Surrogate-model predictions for real and hypothetical materials (not first-principles results):

Q: What does ML-r2SCAN give for cubic Er<sub>2</sub>CdTe<sub>4</sub> (Fd-3m) (at 300 K)?
A: The lattice thermal diffusivity is 2.1 mm²/s.

Q: What does ML-r2SCAN give for monoclinic Ag<sub>2</sub>AuAlF<sub>6</sub> (C2/m) (at 300 K)?
A: The lattice thermal diffusivity is 0.6 mm²/s.

Task: estimate the ML-r2SCAN+U result for monoclinic La<sub>5</sub>V<sub>2</sub>O<sub>12</sub> (C2) (at 300 K).
Answer: lattice thermal diffusivity 1.1 mm²/s

Task: estimate the ML-r2SCAN result for tetragonal Al<sub>2</sub>TeS<sub>4</sub> (I4/m) (at 300 K).
Answer: lattice thermal diffusivity 4 mm²/s

Task: estimate the ML-r2SCAN result for triclinic Lu<sub>6</sub>Al<sub>15</sub>B<sub>5</sub>O<sub>39</sub> (P-1) (at 300 K).
Answer: lattice thermal diffusivity 2.2 mm²/s

Q: What does ML-r2SCAN+rVV10 give for monoclinic Ca<sub>2</sub>ZnO<sub>2</sub>Br<sub>2</sub> (C2/m) (at 300 K)?
A: The lattice thermal diffusivity is 1.2 mm²/s.

Q: What does ML-r2SCAN+U give for ScO(OH) (Pmn21) (at 300 K)?
A: The lattice thermal diffusivity is 5 mm²/s.

Task: estimate the ML-r2SCAN result for tetragonal La<sub>2</sub>AlGaTe<sub>2</sub>O<sub>12</sub> (I-4) (at 300 K).
Answer: lattice thermal diffusivity 2.1 mm²/s

Q: What does ML-r2SCAN give for tetragonal BiNa<sub>3</sub>S<sub>4</sub> (I-42m) (at 300 K)?
A: The lattice thermal diffusivity is 0.6 mm²/s.

Q: What does ML-r2SCAN give for Li2AlSi3O8(OH) (P-1) (at 300 K)?
A: The lattice thermal diffusivity is 1.6 mm²/s.

Q: What does ML-r2SCAN+rVV10 give for trigonal RuMoSe<sub>4</sub> (P-3m1) (at 300 K)?
A: The lattice thermal diffusivity is 14 mm²/s.

Q: What does ML-r2SCAN+U give for orthorhombic Sr<sub>2</sub>Mn<sub>2</sub>V<sub>2</sub>NiO<sub>11</sub> (Amm2) (at 300 K)?
A: The lattice thermal diffusivity is 0.9 mm²/s.

Task: estimate the ML-r2SCAN result for orthorhombic Cu<sub>2</sub>CaGeSe<sub>2</sub>S<sub>2</sub> (Fmm2) (at 300 K).
Answer: lattice thermal diffusivity 0.8 mm²/s

Q: What does ML-r2SCAN give for monoclinic CaSiRuO<sub>5</sub> (C2/c) (at 300 K)?
A: The lattice thermal diffusivity is 1.9 mm²/s.

Q: What does ML-r2SCAN give for orthorhombic Sb<sub>2</sub>TeSe<sub>2</sub> (Fmmm) (at 300 K)?
A: The lattice thermal diffusivity is 0.8 mm²/s.

Q: What does ML-r2SCAN give for CaSi2O5 (Cc) (at 300 K)?
A: The lattice thermal diffusivity is 3.0 mm²/s.

Task: estimate the ML-r2SCAN result for monoclinic BaGe<sub>3</sub>S<sub>4</sub> (Pm) (at 300 K).
Answer: lattice thermal diffusivity 1.1 mm²/s

Q: What does ML-r2SCAN give for AgGe6Te6IrS4 (R-3) (at 300 K)?
A: The lattice thermal diffusivity is 0.5 mm²/s.

Task: estimate the ML-r2SCAN result for AgBiZrO4 (Imma) (at 300 K).
Answer: lattice thermal diffusivity 0.8 mm²/s

Task: estimate the ML-r2SCAN+rVV10 result for Ge2TeS3 (C2/m) (at 300 K).
Answer: lattice thermal diffusivity 1.8 mm²/s

Q: What does ML-r2SCAN give for triclinic Mg<sub>3</sub>Tl<sub>3</sub>AsRhS<sub>7</sub> (P-1) (at 300 K)?
A: The lattice thermal diffusivity is 0.4 mm²/s.

Task: estimate the ML-r2SCAN+rVV10 result for tetragonal Be<sub>2</sub>AlNbN<sub>4</sub> (I-42m) (at 300 K).
Answer: lattice thermal diffusivity 19 mm²/s

Q: What does ML-r2SCAN+U give for orthorhombic aluminium oxyhydroxide (Pnma) (at 300 K)?
A: The lattice thermal diffusivity is 10 mm²/s.

Q: What does ML-r2SCAN give for rhombohedral Mg<sub>3</sub>WO<sub>6</sub> (R3) (at 300 K)?
A: The lattice thermal diffusivity is 2.5 mm²/s.